Estimated by a model fitted to DFT

surrogate r2SCAN gives vacancy-mediated Ca diffusion in TaC (space group Fm-3m) (rock-salt, on C's site, paired with a vacancy of C) a rate-limiting migration barrier of 3.96 eV.
estimated r2SCAN predicts that the Fe interstitial in the 0 charge state in Y3Al5O12 (garnet) has a hopping barrier for long-range diffusion of 0.48 eV.